These calculated values have been blurred a little, so none is exact

baddeleyite (ZrO2), H atom at an interstitial site beside a H atom at an interstitial site / approximate HSE06 / stabilization energy of the pair in H_i(-1) + H_i(+1) → H_i–H_i(0): 0.63 eV
monoclinic Ga2O3, chlorine at an oxygen site beside carbon on the oxygen site / approximate HSE06 (remark: C_O–Cl_O(+5) may not be converged; the host may rearrange around C_O–Cl_O(+5)) / position of the +5/+1 level above the VBM: 1.59 eV
bixbyite Y2O3, +3 state of Al interstitial / approximate HSE06 / kinetic barrier to long-range diffusion (in all three dimensions): 2.06 eV
α-quartz SiO2 (P3221), Hf on Si's site next to a vacancy of O / approximate HSE06 / charge-neutral pair binding energy: 0.02 eV